Surrogate-model predictions

Within ML-estimated r²SCAN+rVV10, monoclinic MnPS3(001) grown on trigonal SrMg2N2(0001) is found to have a work of separation of 0.61 J/m^2. Within ML-estimated r²SCAN+rVV10, cubic TaIr3(100) grown on β-W(100) is found to have a work of separation of 6.06 J/m^2.